Learned estimates of DFT results for materials that may not exist (not calculations)

| formula | method | density [g/cm³] |
|---|---|---|
| melt-quenched amorphous Si0.87Al0.08Y0.05O0.988N0.632 | an ML model of a learned potential | 2.79 |
| melt-quenched amorphous (SiO2)0.611(Al2O3)0.264(Ta2O5)0.125 | an ML model of a learned potential | 3.36 |